ML estimates for real and hypothetical materials:

* LaRh3Ge2 (P63/mmc), Vac_{La}[0], La-rich: ML-r2SCAN E_f 4.37 eV
* TiInGe2Au (Cm), neutral Ti vacancy, Ti-rich: ML-r2SCAN E_f 2.00 eV
* K4Th2Cu4As12SeS2 (C2/m), Vac_{Cu}[0], Cu-rich: ML-r2SCAN E_f 0.73 eV
* Fe3Zn (Pm-3m), Vac_{Zn}[0], Zn-rich: ML-r2SCAN E_f 2.22 eV
* CuSbTe (Pnma), Vac_{Cu}[0], Cu-rich: ML-r²SCAN+rVV10 E_f 0.02 eV
* Ga2Fe3Ru2O11 (I4mm), neutral O vacancy, O-rich: ML-r2SCAN E_f 3.51 eV
* Ni2Pd (Fd-3m), Vac_{Ni}[0], Ni-rich: ML-r2SCAN E_f 1.16 eV
* Cu2SiPd2Rh10 (Cm), Vac_{Cu}[0], Cu-rich: ML-r2SCAN E_f 1.31 eV
* CrAu7Bi (R3m), neutral Cr vacancy, Cr-rich: ML-r2SCAN E_f 0.47 eV
* Y5Si3N9 (Cmce), Vac_{N}[0], N-rich: ML-r2SCAN E_f 3.93 eV
* ThFe5P3 (Pnma), Vac_{P}[0], P-rich: ML-r2SCAN E_f 3.03 eV
* Ga2TiTe3 (C2/m), neutral Te vacancy, Te-rich: ML-r2SCAN E_f 2.44 eV